Formula, Space group, Functional, Result
a-(TiO2)0.638(Sc2O3)0.227(SiO2)0.135, -, an ML model of a learned potential, mass density 3.95 g/cm3
Zn7Co8Pd16Rh, P1, ML-r²SCAN, estimated band-gap energy 0.00 eV